Formula  Theory  Remark  Schottky barrier Φ_n [eV]
P4/nmm ZrSiS(001)/P-4m2 Si3Ge(112) [diamond structure (110)]  ML-r2SCAN+rVV10 with HSE06 band edges  this method failed a lab check  0.40